Output of a DFT surrogate for possibly hypothetical materials (not first-principles results).

Q: What does ML-r2SCAN+rVV10 with HSE06 band edges give for Vac_Sr in Bi2 Mg2 Sr1 in P-3m1, #164 (remark: further charges may be stable)?
A: The charge-state transition level (-/0) referenced to the VBM is 0.01 eV.

Task: estimate the ML-r2SCAN result for Ba7 O2 Pb3 (101) in Cmmm, #65.
Answer: electron work function 2.43 eV

Task: estimate the ML-r2SCAN result for Si1 Zn3 in Pm-3n, #223.
Answer: mean linear CTE at room temperature 23.5 ×10⁻⁶ K⁻¹

Q: What does ML-HSE06 give for Sr on Ba's site in Ba2CaAl2P4 in C2/m (remark: further charges may be stable)?
A: The charge-state transition level (-/0) referenced to the VBM is 1.44 eV.

Task: estimate the ML-r2SCAN+U+rVV10 result for NiI2 in R-3m (remark: without LO-TO splitting).
Answer: highest-frequency Γ mode without LO–TO splitting 190 cm⁻¹

Task: estimate the ML-r2SCAN result for a neutral O vacancy in SrInYSnO6 in P-1 (O-rich).
Answer: formation enthalpy 4.68 eV

Task: estimate the ML-r2SCAN result for Al2 N4 Ti1 Zn1 in Pc, #7.
Answer: ion-clamped dielectric constant (r²SCAN) 5.63

Task: estimate the ML-r2SCAN+D3 result for As47Ga9Si19Te25 glass (remark: a learned potential made the glass).
Answer: formation energy E_f -0.02 eV per atom

Task: estimate the ML-r2SCAN result for Mg4 O5 Ta2 V1 in P-3m1, #164.
Answer: estimated band gap Eg 0.00 eV

Q: What does ML-r2SCAN+U+rVV10 give for manganese tetrafluoride (MnF4) in P21/c, #14 (calculated at 300 K)?
A: The isotopically pure κph is 2.41 W/(m K).

Q: What does ML-HSE06 + SOC give for gallium antimonide/InxAl1−xAs (x = 0.4375) grown on GaSb(001) (remark: this method failed a lab check)?
A: The conduction-band edge of In0.4375Al0.5625As above that of GaSb is -0.24 eV.

Q: What does ML-r2SCAN give for largely disordered CoTl on amorphous SiO2 (remark: a learned potential made the glass)?
A: The ideal work of separation with unrelaxed surfaces is 0.19 J m⁻².

Q: What does ML-r2SCAN give for Eu1 K1 O6 Ra1 W1 in F-43m, #216?
A: The conduction-band effective mass is 4.7 mₑ.

Task: estimate the ML-r2SCAN+rVV10 result for C6H18N4O4 in P21/c, #14.
Answer: effective mass (holes) 9.9 mₑ

Task: estimate the ML-r2SCAN result for Ca1 Eu1 H2 I2 O2 in Pccn, #56.
Answer: bulk elastic modulus 26.7 GPa

Q: What does ML-r2SCAN+rVV10 give for a stack of two CuS monolayers (remark: this method failed a lab check)?
A: The work of adhesion (Wad) is 0.382 J m⁻².

Task: estimate the ML-r2SCAN+rVV10 result for As18Ge27Se29Te26 glass (remark: a learned potential made the glass).
Answer: density (d) 4.83 g/cm³

Q: What does ML-r2SCAN give for SrFeRh2Al2 in Pmn21?
A: The Drude plasma energy ħΩ_p is 2.73 eV.

Q: What does ML-LDA give for Ba25 Mg7 O32 (11-23) in R3, #146?
A: The surface energy per unit area is 0.71 J m⁻².

Task: estimate the ML-r2SCAN+rVV10 with HSE06 band edges result for the cobalt(II) fluoride (100) (P42/mnm)/tungsten diselenide (0001) (P63/mmc) heterojunction.
Answer: valence-band edge of CoF2 above that of WSe2 -2.85 eV

Q: What does ML-r2SCAN give for In4 La4 Pb3 Se24 Sn3 in P-1, #2 (calculated at 300 K)?
A: The isotopically pure κph is 0.45 W/(m K).

Task: estimate the ML-r2SCAN result for Al2O3-La2O3-SiO2 glass (33.9 mol% La2O3 and 16.5 mol% SiO2, balance Al2O3) (remark: a learned potential made the glass).
Answer: formation energy E_f -3.35 eV per atom

Task: estimate the ML-r2SCAN result for Mo2S3 in P21/m.
Answer: formation energy per atom -0.79 eV per atom

Q: What does ML-r2SCAN give for La1 Mg6 Sr1 in P3m1, #156?
A: The shear modulus μ is 16.6 GPa.